* a-Ge34Ga15Si6Se45: ML-r2SCAN+D3 (remark: a learned potential made the glass) formation energy -0.2 eV/atom
* a-Si0.94Sc0.06O1.068N0.601: ML-r2SCAN (remark: a learned potential made the glass) formation energy -2.2 eV/atom
* amorphous As37Ge28S35: ML-r2SCAN+D3 (remark: a learned potential made the glass) formation energy -0.1 eV/atom
* a-Si17Ge5Te52Se26: ML-r2SCAN+D3 (remark: a learned potential made the glass) formation energy -0.1 eV/atom
* a-Ga0.62La0.38O0.75N0.5: ML-r2SCAN (remark: a learned potential made the glass) formation energy -2.0 eV/atom
* amorphous Si67Mg27Ta6 oxide: ML-r2SCAN (remark: a learned potential made the glass) formation energy -2.9 eV/atom
* a-Ge8Si4Se88: ML-r2SCAN+D3 (remark: a learned potential made the glass) formation energy 0.0 eV/atom
* amorphous Si67La23Sc10 oxide: ML-r2SCAN (remark: a learned potential made the glass) formation energy -3.2 eV/atom